| formula | symmetry | functional | K/μ |
|---|---|---|---|
| LaYRh2Ga2 | P-3m1 | ML-r²SCAN | 5.02 |
| iridium ditelluride (IrTe2) | Pnnm | ML-r²SCAN | 2.10 |
| Ba2AuRhZn6 | R-3m | ML-r²SCAN | 3.29 |
| BaHf3N4 | Cmm2 | ML-r²SCAN | 1.69 |
| Lu2RuO5 | P2_1/c | ML-r²SCAN | 2.40 |
| Sr4AgIn3 | P4/mmm | ML-r²SCAN | 1.71 |
| Sc3ReSi3 | P2_1/c | ML-r²SCAN | 1.55 |
| Ca6MgMo2 | P42/mnm | ML-r²SCAN | 1.81 |
| BaV2O(PO4)2 | C2/m | ML-r2SCAN+U | 1.99 |
| Sc3TlNi2 | Fd-3m | ML-r²SCAN | 2.37 |
| HfZrWZn | P4mm | ML-r²SCAN | 2.84 |
| YZr4Co2Cu4Ge6 | P3m1 | ML-r²SCAN | 1.67 |
| Ca10V5Se6O9 | Immm | ML-r²SCAN | 1.56 |
| TaNb12Ge3 | Pmmm | ML-r²SCAN | 2.52 |
| Ba8Sr12Ge3Pd24 | Amm2 | ML-r²SCAN | 2.65 |
| LaSi4Sb12 | Im-3 | ML-r²SCAN | 1.97 |